# ML estimates

With ML-r²SCAN+rVV10, we obtain for two-layer BaSb2F12 (remark: this method failed a lab check) an interlayer separation energy of 0.284 J/m².

With ML-r²SCAN+rVV10, we obtain for two-layer FeBr3 (remark: this method failed a lab check) an interlayer separation energy of 0.202 J/m².

With ML-r²SCAN+rVV10, we obtain for two-layer CaI2 (remark: this method failed a lab check) an interlayer separation energy of 0.163 J/m².

Calculations on two-layer TaSe2 with ML-r²SCAN+rVV10 (remark: this method failed a lab check) yield an interlayer separation energy of 0.359 J/m².

Calculations on two-layer LuCl3 with ML-r²SCAN+rVV10 (remark: this method failed a lab check) yield an interlayer separation energy of 0.169 J/m².

With ML-r²SCAN+rVV10, we obtain for two-layer TiGeTe (remark: this method failed a lab check) an interlayer separation energy of 0.462 J/m².

Calculations on bilayer Ta3Cl8 with ML-r²SCAN+rVV10 (remark: this method failed a lab check) yield an interlayer separation energy of 0.234 J/m².

With ML-r²SCAN+rVV10, we obtain for bilayer MnTe2 (remark: this method failed a lab check) an interlayer separation energy of 0.384 J/m².

Calculations on two-layer TaNi2TeSe with ML-r²SCAN+rVV10 (remark: this method failed a lab check) yield an interlayer separation energy of 0.366 J/m².

Calculations on two-layer B2S2O9 with ML-r²SCAN+rVV10 (remark: this method failed a lab check) yield an interlayer separation energy of 0.239 J/m².

Calculations on two-layer NiTe2Cl with ML-r²SCAN+rVV10 (remark: this method failed a lab check) yield an interlayer separation energy of 0.396 J/m².

With ML-r²SCAN+rVV10, we obtain for bilayer MnGa2S4 (remark: this method failed a lab check) an interlayer separation energy of 0.298 J/m².

Calculations on two-layer TaFeTe4 with ML-r²SCAN+rVV10 (remark: this method failed a lab check) yield an interlayer separation energy of 0.360 J/m².

Calculations on two-layer Cu3Se2O6Br2 with ML-r²SCAN+rVV10 (remark: this method failed a lab check) yield an interlayer separation energy of 0.257 J/m².

Calculations on two-layer NaCl(H2O)2 with ML-r²SCAN+rVV10 (remark: this method failed a lab check) yield an interlayer separation energy of 0.443 J/m².

Calculations on two-layer InCu2S4 with ML-r²SCAN+rVV10 (remark: this method failed a lab check) yield an interlayer separation energy of 0.411 J/m².